A fitted model's guesses (not simulated directly):

Calculations on TaN-terminated ε-Fe2N-structured Ta2N(−12−11) covered by Pd(111) with ML-r2SCAN+rVV10 (remark: this method failed a lab check) yield a work of interfacial separation per unit area of 4.59 J m⁻².

Calculations on glassy Si21.6P6.3B4La1.3O66.8 with ML-r2SCAN meta-GGA (remark: a learned potential made the glass) yield a zero-frequency dielectric constant of 4.44.

Calculations on the (116) surface of WGa3 (space group Immm) with ML-r2SCAN meta-GGA yield a surface energy σ of 1.20 J m⁻².

With ML-r2SCAN+rVV10 with HSE06 band edges, we obtain for a HfTe2 contact to 1L-ZrSe2 (remark: this method failed a lab check) an electron Schottky barrier of 0.23 eV.

Calculations on Ti9V60Cu6Mo5 (space group P4/mmm, #123) with ML-r2SCAN meta-GGA yield an unscreened plasma frequency of 2.62 eV.

Calculations on glassy Ta21.2Si6Hf2.7O70.2 with ML-r2SCAN+rVV10 (remark: a learned potential made the glass) yield a modulus of elasticity of 87 GPa.

Calculations on Ca-terminated orthorhombic perovskite-structured CaTiO3(010) covered by Mo(110) with ML-r2SCAN+rVV10 (remark: this method failed a lab check) yield a work of interfacial separation per unit area of 1.34 J m⁻².

Calculations on Au alloyed with Ti (T = 800 K) with ML-r2SCAN meta-GGA yield a GB segregation free energy of -0.12 eV.